Machine-learning estimates, not calculations

In(101) on SrO(110) (rock salt structure)
functional: ML-predicted r2SCAN+rVV10
remark: this method failed a lab check: a work of adhesion's change between two substrates
W_sep: 1.3 J m⁻²

film of Al(001) on IrO2(101)
functional: ML-predicted r2SCAN+rVV10
remark: this method has passed no lab check, and failed one on pairs that react
W_sep: 4.8 J m⁻²

P63/mmc Ti(10-11) on P4mm BaTiO3(100)
functional: ML-predicted r2SCAN+rVV10
remark: this method failed a lab check: work of separation
W_sep: 3.5 J m⁻²

P-3m1 Co2AlSi2(11-20) with a P6_3/mmc Ti2GaC(0001) overlayer
functional: ML-predicted r2SCAN+rVV10
W_sep: 4.5 J m⁻²